Estimates, from a fitted model

For each compound: ML-estimated bandgap [eV]; ML-estimated thermal expansion coefficient α [ppm/K]; ML-estimated highest optical phonon frequency [cm-1]
HfCuAgSe3, 1.0 11 230
InAs0.71P0.29, 0.62 5.0 300
Ca0.95Ge0.05Se, 3.7 15 200
Cu3PSe4Br [P63mc], 2.0 13 390
Li0.6Tl0.4Cu3S2, 1.2 23 380
Al2HgTe4, 1.8 9 340
Br6Ca3Cl16Li12Ni2, 3.8 28 390
NaZnSbSe3, 1.8 18 250